Surrogate-model predictions

B4 ZnO, N–Na defect pair (N(i)–Na(Zn)) / ML-predicted HSE06 (remark: shallow levels aren't counted) / ε(0/-) − Ev 1.74 eV
cubic InP (space group F-43m, cubic), H–Co defect pair (H(i)–Co(i)) / estimated HSE06 (remark: shallow levels aren't counted) / ε(2+/0) − Ev 0.78 eV
h-BN (space group P63/mmc), Mo on B's site next to a vacancy of B / ML-estimated HSE06 (remark: shallow levels aren't counted) / ε(+/0) − Ev 1.55 eV
2H-WS2, N–Be defect pair (NS–BeW) / surrogate HSE06 (remark: shallow levels aren't counted) / ε(2-/3-) − Ev 1.21 eV
β-Ga2O3 (space group C2/m, monoclinic), Si–Fe defect pair (SiGa–FeGa) / ML-HSE06 (remark: shallow levels aren't counted) / ε(+/0) − Ev 3.34 eV
monoclinic HfO2 (space group P21/c, monoclinic), N–N defect pair (NO–NO) / ML-estimated HSE06 (remark: shallow levels aren't counted) / ε(4+/3+) − Ev 1.28 eV
diamond cubic Si (space group Fd-3m, cubic), Ni–H defect pair (Ni(i)–H(i)) / ML-HSE06 (remark: shallow levels aren't counted) / ε(+/-) − Ev 0.63 eV
2H-WSe2, Sn–Nb defect pair (SnW–NbW) / estimated HSE06 (remark: shallow levels aren't counted) / ε(0/-) − Ev 0.15 eV
monoclinic ZrO2, C–Al defect pair (C(i)–Al(Zr)) / estimated HSE06 (remark: shallow levels aren't counted) / ε(3+/+) − Ev 3.02 eV
cubic Y2O3, F–C defect pair (F(i)–C(O)) / estimated HSE06 (remark: shallow levels aren't counted) / ε(5+/3+) − Ev 2.13 eV
wurtzite GaN (space group P63mc, hexagonal), Na–Al defect pair (NaGa–AlGa) / estimated HSE06 (remark: shallow levels aren't counted) / ε(+/0) − Ev 0.12 eV
zinc-blende ZnSe, Na–K defect pair (Na(i)–K(i)) / estimated HSE06 (remark: shallow levels aren't counted) / ε(2+/0) − Ev 2.36 eV